Note: every value here is a machine-learned estimate of the named method's result; none was calculated or measured. Some random noise has been added.

For reference, the estimated HSE06 hybrid DFT binding energy of the complex (neutral pair from neutral constituents, isolated defects minus complex) for Zn on Si's site next to interstitial N in zinc-blende SiGe (F-43m, an ordered alloy) is 0.9 eV.
For the association energy (positive if bound) for neutral defects for the Ag_i-V_Si complex in Si-I, the estimated HSE06 hybrid DFT value is 3.75 eV.
For the interface segregation energy for Sn on the Si sublattice at the YGe/Si(110) interface (remark: an idealized interface), the estimated r2SCAN meta-GGA value is about -0.60 eV.
Using estimated HSE06 hybrid DFT, we find that the pair binding energy for neutral pair from neutral constituents (positive means attraction) for the Br_Ge-Pd_Ge complex in zinc-blende SiGe (an ordered alloy) is 1.4 eV.
For the separation energy per unit area (after relaxation, impurity kept on the side that minimizes the energy) of the K(110)/Ta-terminated tungsten carbide-type TaN(0001) stack with 2.17 ML of O between the layers (remark: not checked against measurements), estimated r2SCAN meta-GGA yields about 1.2 J/m2.
Our estimated HSE06 hybrid DFT estimate of the capture energy (drop in energy on adding one neutral interstitial to the neutral cluster) for an interstitial Al atom bound to a cluster of one N substituted next to a vacancy in Ge is 5.54 eV.
Estimated r2SCAN meta-GGA puts the work of separation (relaxed separated slabs minus the joined interface, per unit area, with the impurity on its preferred side) for Ag(001) deposited over 2.8e14 atoms/cm² of Cl on β-gallia-type Ga<sub>2</sub>O<sub>3</sub>(100) (remark: not checked against measurements) at 0.0 J/m2.
Here the interface segregation energy (lowest-energy interface site minus semiconductor bulk site) for In on the Si sublattice at the RhGa/Si(001) interface (remark: an idealized interface) is given by estimated r2SCAN meta-GGA as -1.3 eV.
The estimated HSE06 hybrid DFT value of the binding energy (positive if they attract) (between neutral defects) for N on Ge's site next to interstitial Zr in zinc-blende SiGe (F-43m, an ordered alloy) is about 2.7 eV.
With exchange and correlation described by estimated r2SCAN meta-GGA, the minimum segregation energy (interface minus semiconductor interior, at the most favourable site) for Al at a site normally held by Ge located at the Ge(110)/ZrNi<sub>2</sub>Ga boundary (remark: an idealized interface) is -1.2 eV.
